Learned estimates of DFT results for materials that may not exist:

orthorhombic Cs₃In₂Sb₃(010) surface (space group Cmcm), from the bulk band edges / ML-r2SCAN / IP: 2.09 eV
orthorhombic Mn₃SiSe₅(001) surface (space group P222₁), from the bulk band edges / ML-HSE06 / IP: 6.45 eV
monoclinic ordered Sr₁.₅Ca₀.₅GaAsO₆(710) surface (space group C2/m), from the bulk band edges / ML-r2SCAN / IP: 6.45 eV
monoclinic CsCuHfSe₃(100) surface (space group P2₁/m), from the bulk band edges / ML-HSE06 / IP: 2.11 eV